Estimated by a model fitted to DFT

Crystal; Method; Work of separation per unit area [J/m^2]
I4/mmm HfH2(101) on I4/mcm Ta2B(211); ML-r2SCAN+rVV10; 3.22
bcc tantalum(110) on top of trigonal discandium carbide (0001); ML-r2SCAN+rVV10; 3.23